Estimates for ideal, clean interfaces

{"compound": "RuAl(110) on TiSi-ended Ti5Si3(10−11) (Mn5Si3 structure)", "method": "ML-estimated r²SCAN+rVV10", "remark": "this method has passed no lab check, and failed one on pairs that react", "work of separation (WoS) [J/m2]": 3.67}
{"compound": "PrMg (100) on IrGe (011)", "method": "ML-estimated r²SCAN+rVV10", "work of interfacial separation [J/m2]": 3.42}